Learned estimates of DFT results for known or invented materials (not first-principles results):

[an ML model of a dielectric-dependent hybrid with spin–orbit coupling] interface of LaScO₃ with KTaO₃ (substrate: NdScO₃(001)) (remark: this method failed a lab check): conduction band discontinuity ΔE_c (positive if higher in the second layer) = -2.53 eV
[ML-r²SCAN with HSE06 band edges] ScLiO₂ [R3̄m], antisite Li on the Sc sublattice (Li_Sc) (remark: further charges may be stable): (+/0) defect level above the top of the valence band = 0.75 eV